intermetallic Sr2MnPd9 in #123; ML-r2SCAN; spin polarisation at the Fermi level -23 %
platinum zinc germanide Pt2ZnGe in #194; ML-r2SCAN (remark: probably metallic, and in good metals electrons carry most of the heat); κL,min 0.686 W m-1 K-1
intermetallic Y3Pt2Bi4 in #82; ML-r2SCAN; width of the hyperbolic region 0.000 eV
intermetallic YCrFe4 in #216; ML-r2SCAN; small-sphere absorption in water over the 700–1350 nm range 4.03 μm²/μm³
CuInGeS4 in #82; ML-r2SCAN+rVV10; average phonon frequency 214 cm^-1
Hf8Al2B3Nb3 in #164; ML-r2SCAN; small-sphere absorption in water over the 700–1350 nm range 5.21 μm²/μm³
intermetallic Ba2PdCuAl4 in #38; ML-r2SCAN; Q_LSP (−ε′/ε″) at 633 nm 0.17
K2MgSnBr6 in R3; ML-r2SCAN + SOC; spin-splitting strength α in the conduction band 0.0983 eV Å